Machine-learning estimates, not calculations

Fm-3m HgF2(100) on P4mm BaTiO3(100) was studied in ML-r2SCAN+rVV10, where its ideal work of separation equals 1.6 J/m^2.